Machine-learning estimates, not calculations

Cs₂Se₃(110)/RuGa₂(001) interface / ML-predicted r²SCAN+rVV10 / work of separation 0.9 J/m²